Estimates, from a fitted model

For each compound: ML-estimated band gap [eV]; ML-estimated melting point [kelvin]; ML-estimated Debye temperature θ_D [K]; ML-estimated thermal conductivity [W/(m K)]; ML-estimated polycrystalline bulk modulus [GPa]
S₁₅Sb₂Y₈ | 2.04 1566 300 1.09 62
Ba₀.₈Ge₀.₂Nb₂O₆ | 3.47 1772 419 1.57 115
Zn6Ga7Ag3O18 | 2.99 1631 389 5.1 145
CsO₅TaTi | 3.42 1727 377 1.57 97
K₀.₁₅Rb₀.₈₅TmS₂ | 3.93 1866 268 2.59 47.5
ErInSr₂Te₅ | 1.40 1346 178 0.69 33.2
Cs0.9Pb0.1EuBr3 | 2.61 967 130 0.63 17.1
As2K0.5Na1.5S6Sn | 1.97 756 217 0.93 23.4
Li₂O₆SeW | 4.36 952 332 1.58 46.4
CsPbBr₂.₁₉Cl₀.₈₁ | 2.45 782 126 0.302 16.4
RbKS (P4/nmm) | 2.95 1048 202 1.48 20.2
Ba2SSb2Zn2 | 0.68 1380 217 0.95 40.7
GaKTe₂ | 1.65 1040 164 1.27 19.9
Zr₁.₀₄Ta₀.₉₆N₃.₀₃O₀.₁₂ | 1.71 2288 529 5.3 254
Al₂Ge₂O₈Sr | 5.65 1833 428 2.69 79
H₃O₆S₂Tl | 5.01 510 214 1.07 18.9